Machine-learning estimates:

[ML-DFT-r2SCAN] Li3Ca2AlF10 (Pbam): transverse sound speed = 3.48 km/s
[ML-r2SCAN+rVV10] orthorhombic Ag2SiO3(010) covered by PuBr3-type DyCl3(001): interface dipole = 0.51 eV
[ML-r2SCAN+rVV10] MnNbSb4SeTe (R3m): density = 6.69 g/cm³
[ML-DFT-HSE06] PSbSeSr4 (I4mm): predicted band gap with spin-orbit coupling = 1.42 eV